Surrogate-model predictions (not calculations)

We ran ML-r²SCAN + spin-orbit coupling on P1 Se3 Sr1 in P21/c and found that its CB spin-splitting coefficient α is 0.0000 eV Å.